ML estimates for materials that may not exist:

With ML-r2SCAN+rVV10 with HSE06 band edges, we obtain for tetragonal AgIn5Se8(001)/tetragonal KN3(112) a valence band offset Ev(AgIn5Se8) − Ev(KN3) of 0.16 eV.
Calculations on an amorphous SiO2/HfO2 gate stack with 75% Ho–25% Pa oxide dipole layer with ML-DFT (r2SCAN) (remark: a learned potential made the glass; this method failed a lab check; the HfO2 is largely crystalline) yield a ΔVt of -0.222 V.
With ML-r2SCAN+rVV10, we obtain for the Ca2 Ni3 Pt1(01-18) surface (R-3m) a work function φ of 3.33 eV.
With ML-DFT (r2SCAN), we obtain for Ag9 Ca8 Sn5 Zn2 (I-43m) (remark: without LO-TO splitting) an ω_max(Γ) of 198 1/cm.
Calculations on the ZrSiTe–1L GaTe interface with ML-r2SCAN+rVV10 yield a Wad (unrelaxed) of 0.24 J m⁻².
With ML-DFT (r2SCAN), we obtain for Ru5 Zn8 (I4/mmm) a bulk elastic modulus of 165 GPa.
With ML-r2SCAN with HSE06 band edges, we obtain for a chlorine-for-oxygen substitution (Cl_O) in yttrium orthovanadate (Cmcm) (Δμ at the growth limit of lowest defect ΔHf) (remark: further charges may be stable) a formation energy with the Fermi level at midgap of 0.55 eV.
With ML-r2SCAN+rVV10, we obtain for non-crystalline S39Se35Al26 (remark: a learned potential made the glass) an energy of formation of -0.58 eV per atom.
With ML-r2SCAN with HSE06 band edges, we obtain for diamond(111) with a LuSi overlayer (remark: this method failed a lab check) an electron Schottky barrier of 4.19 eV.
With ML-DFT (r2SCAN), we obtain for the (001) surface of Rb4La4Ta7ReO28 (Cm) a surface energy σ of 0.22 J m⁻².
Calculations on La2 Pd1 Si2 (C2/m) with ML-DFT (r2SCAN) yield a predicted band-gap energy of 0.00 eV.
Calculations on Li2TaAl (P4mm) with ML-DFT (r2SCAN) yield a formation energy from the elements of 0.00 eV per atom.
Calculations on non-crystalline Si0.55Y0.4B0.05O1.36N0.28 with ML-r2SCAN+rVV10 (remark: a learned potential made the glass) yield an energy of formation of -2.98 eV per atom.
With ML-DFT (r2SCAN), we obtain for a film of crystalline Mo3WC4 on a-HfO2 (remark: a learned potential made the glass; this method failed a lab check) an effective work function of 4.32 eV.
Calculations on Ga2 In2 Th1 (P4/nmm) with ML-DFT (r2SCAN) yield a plasma frequency of 4.15 eV.
With ML-DFT (r2SCAN), we obtain for non-crystalline GeO2-Y2O3-Ta2O5 (molar ratio 64.9:27.7:7.4) (remark: a learned potential made the glass) a ΔEf of -2.85 eV per atom.
Calculations on non-crystalline Al78N22 (density 2.550 g/cm³) with ML-r2SCAN+rVV10 (remark: a learned potential made the glass) yield an elastic modulus of 147 GPa.
With an ML model of a dielectric-dependent hybrid + SOC, we obtain for the interface of β-In0.5Al1.5O3 with β-AlGa0.75In0.25O3, pseudomorphic on β-Ga2O3(010) (remark: this method failed a lab check) a valence band offset Ev(β-Al1.5In0.5O3) − Ev(β-AlIn0.25Ga0.75O3) of -0.16 eV.
Calculations on non-crystalline Se36As34Ge30 with ML-r2SCAN+rVV10 (remark: a learned potential made the glass) yield a material density of 4.65 g/cm^3.
With ML-DFT (r2SCAN), we obtain for Mg2MoRuN4 (C2/m) a formation energy from the elements of -0.61 eV per atom.
Calculations on Br1 Mo1 O4 Yb1 (P-1) with ML-DFT (r2SCAN) (remark: without LO-TO splitting) yield an ω_max(Γ) of 956 1/cm.
Calculations on F9 Nb3 Sr1 (P-1) with ML-hybrid DFT (HSE06) yield a predicted band-gap energy of 2.06 eV.
Calculations on non-crystalline SiO2-ZnO-WO3 (molar ratio 49:31:20) with ML-r2SCAN+rVV10 (remark: a learned potential made the glass) yield a material density of 3.97 g/cm^3.
With ML-DFT (r2SCAN), we obtain for Na2 O4 Pt1 Zn1 (P2/c) an electronic contribution to the dielectric constant from r2SCAN of 4.62.